Crystal	Symmetry	System	Method	Result
BCuHfSe3	Cmcm	absolute temperature 300 K	ML-r2SCAN	lattice contribution to thermal conductivity in the isotopically pure limit 3.8 W/m-K
Zr4GaSb	P-6m2	Sb and Ga on each other's sites, charge: 0	ML-r2SCAN	energy cost of swapping two nearby atoms 0.85 eV
Li2ThTe3	C2/m	-	ML-r²SCAN+rVV10	average electron effective mass 0.59 mₑ
Cu5Al25SeS39	P1	-	ML-HSE06	predicted E_gap 2.89 eV